compound, space group, functional, estimated band-gap energy [eV]
cubic NaAc3Fe2O9, F-43m, ML-hybrid DFT (HSE06), 0.04
tetragonal MoRuSeO3, I-4m2, ML-DD-RSH-CAM with spin-orbit coupling, 1.00
monoclinic NH4FeBAs2O8(OH), P2_1/c, ML-hybrid DFT (HSE06), 4.19
orthorhombic KNa2AgBr4, Cmcm, ML-hybrid DFT (HSE06), 4.12
C14H14Br2Hf, C2/c, ML-hybrid DFT (HSE06), 3.78
cubic palladium disulfide, Pa-3, ML-hybrid DFT (HSE06), 0.00
CdBiS, P21/m, ML-hybrid DFT (HSE06), 0.00
triclinic Re2H33C29N3O8, P-1, ML-hybrid DFT (HSE06), 3.25
trigonal Tl2InFe4Co2Cu3Se12, P312, ML-hybrid DFT (HSE06), 1.42
CaSc2S4, Fd-3m, ML-HSE06+D3, 3.04
trigonal In2SI2, P321, ML-hybrid DFT (HSE06), 2.07
rhombohedral MnGe3I8, R-3m, ML-hybrid DFT (HSE06), 2.80